Hf$_{2}$SiAsSe$_{2}$ (space group P$\bar{4}$m2, #115) / ML-r2SCAN+rVV10 / volume-specific absorption cross-section σ$_{abs}$/V of a small sphere in H₂O (400–700 nm) 11 μm²/μm³
SnTiScN (space group P$\bar{3}$m1, #164) / ML-r2SCAN / volume-specific absorption cross-section σ$_{abs}$/V of a small sphere in H₂O (400–700 nm) 16 μm²/μm³
Ba7GaCu6Pt4Au11 (space group Amm2) / ML-r2SCAN / volume-specific absorption cross-section σ$_{abs}$/V of a small sphere in H₂O (400–700 nm) 20 μm²/μm³
Cr5Si4 (space group P63/mcm) / ML-r2SCAN / volume-specific absorption cross-section σ$_{abs}$/V of a small sphere in H₂O (400–700 nm) 13 μm²/μm³
Au2InTa (space group P21) / ML-r2SCAN / volume-specific absorption cross-section σ$_{abs}$/V of a small sphere in H₂O (400–700 nm) 14 μm²/μm³
Cr$_{5}$S$_{2}$ (space group C2/c, #15) / ML-r2SCAN / volume-specific absorption cross-section σ$_{abs}$/V of a small sphere in H₂O (400–700 nm) 13 μm²/μm³
Bi$_{3}$Zr$_{2}$ (space group Immm, #71) / ML-r2SCAN+rVV10 / volume-specific absorption cross-section σ$_{abs}$/V of a small sphere in H₂O (400–700 nm) 11 μm²/μm³
HfNiIrIn (space group F-43m) / ML-r2SCAN / volume-specific absorption cross-section σ$_{abs}$/V of a small sphere in H₂O (400–700 nm) 12 μm²/μm³
Ni$_{8}$CrB$_{2}$ (space group C2/m, #12) / ML-r2SCAN / volume-specific absorption cross-section σ$_{abs}$/V of a small sphere in H₂O (400–700 nm) 15 μm²/μm³
BiMg$_{2}$Sc$_{3}$ (space group P$\bar{3}$m1, #164) / ML-r2SCAN / volume-specific absorption cross-section σ$_{abs}$/V of a small sphere in H₂O (400–700 nm) 18 μm²/μm³
Ga$_{2}$Mo$_{2}$YC (space group P4/mmm, #123) / ML-r2SCAN / volume-specific absorption cross-section σ$_{abs}$/V of a small sphere in H₂O (400–700 nm) 14 μm²/μm³
Nb2W3Mo2 (space group I4/mmm) / ML-r2SCAN / volume-specific absorption cross-section σ$_{abs}$/V of a small sphere in H₂O (400–700 nm) 11 μm²/μm³
Ga$_{9}$Ru$_{2}$Ca$_{3}$ (space group Immm, #71) / ML-r2SCAN / volume-specific absorption cross-section σ$_{abs}$/V of a small sphere in H₂O (400–700 nm) 14 μm²/μm³
GaSnPt$_{5}$ (space group P4/mmm, #123) / ML-r2SCAN / volume-specific absorption cross-section σ$_{abs}$/V of a small sphere in H₂O (400–700 nm) 12 μm²/μm³
V$_{14}$MnNa$_{2}$Ba$_{7}$Sb$_{16}$ (space group P1, #1) / ML-r2SCAN / volume-specific absorption cross-section σ$_{abs}$/V of a small sphere in H₂O (400–700 nm) 12 μm²/μm³
Ga$_{2}$InZn (space group P4/mmm, #123) / ML-r2SCAN / volume-specific absorption cross-section σ$_{abs}$/V of a small sphere in H₂O (400–700 nm) 2.5 μm²/μm³